Properties predicted by machine learning for known or invented materials:

Compound & Symmetry & System & Method & Remark & Result \\
\hline
Mg7SBr12 & R-3 & - & ML-r2SCAN+rVV10 & - & electron mass (in the ab plane) 0.3 m_e \\
CrHfS3 & Pnma & - & ML-r²SCAN & - & transverse sound speed 2.6 km/s \\
Ba2ScNpS6 & P21/c & - & ML-r2SCAN+rVV10 & - & highest phonon frequency 393 cm-1 \\
NaLiHfO3 & C2/c & - & ML-HSE & - & predicted least direct gap 6.3 eV \\
Rh(100) (Fm-3m)/CaMg2N2(10-11) (P-3m1) stack & - & - & ML-r2SCAN+rVV10 with HSE06 band edges & this method failed a lab check & hole barrier 1.2 eV \\
titanium dioxide & Pbca & H interstitial (H(i)) & ML-r2SCAN, against HSE06's band edges & - & defect's deepest level, from the nearer band edge 0.29 eV \\
Sr4Mg3 & I4/mmm & - & ML-r²SCAN & - & interband ε2 (5 eV) 1.6 \\
Pb2O3 & Imm2 & at 300 K & ML-r²SCAN & - & isochoric heat capacity 2.2 MJ/(m³ K) \\
cubic zirconium vanadate & Pa-3 & - & ML-r²SCAN & - & electron Frohlich coupling 2.8 \\
Ag3Y3ZrS8 & Cm & - & ML-r²SCAN & - & Debye temperature 236 K \\
AgMg2AlS4 & I-42m & - & ML-r²SCAN & - & largest longitudinal e 0.3 C/m² \\
CoSnSb & F-43m & - & ML-r²SCAN & - & interband ε2 (1.25 eV) 19 \\
Sc2Ni2In & Immm & - & ML-r²SCAN & - & interband ε2 (0.75 eV) 39 \\
Sn2(PZn4)3 & P-1 & - & ML-r²SCAN & - & cohesive energy 2.1 eV/atom \\
La4Zr8In2FeSn4Pd6 & P-6 & - & ML-r²SCAN & - & resistivity times mean free path 39 ×10⁻¹⁶ Ω m² \\
Zn8Ge7AsRh14Se2 & P-62m & - & ML-r²SCAN & - & elastic constant (C44) 55 GPa \\